{"compound": "Cs3RbZn2Se4", "space_group": "Imm2", "method": "ML-r2SCAN+rVV10", "volumetric mass density [g/cm³]": 4.62}
{"compound": "CsCrP2Se7", "space_group": "Cm", "method": "ML-r2SCAN+rVV10", "zero-point vibrational energy (ZPVE) [meV per atom]": 32.7}
{"compound": "Ba6HgMn4O15", "space_group": "R32", "system": "at 300 K", "method": "ML-r2SCAN+U", "median heat-carrier speed [km s⁻¹]": 2.30}
{"compound": "CoNi6Cu", "space_group": "Fm-3m", "method": "ML-r²SCAN", "absorptive part of the interband relative permittivity at 3 eV": 10.6}
{"compound": "EuY", "space_group": "R3m", "method": "ML-r²SCAN", "magnitude of the spin polarization at the Fermi level [%]": 0.4}
{"compound": "glassy Si12C84H4 (2.680 g/cc)", "method": "ML-r2SCAN+rVV10", "remark": "a learned potential made the glass; the potential biases the coordination", "average number of nearest neighbors per atom": 3.5}
{"compound": "Mo3P2", "space_group": "Immm", "method": "ML-r²SCAN", "real part of the dielectric constant at a wavelength of 633 nm": 7.6}
{"compound": "BaCu2Sn", "space_group": "R-3m", "method": "ML-r²SCAN", "Poisson's ratio σ": 0.303}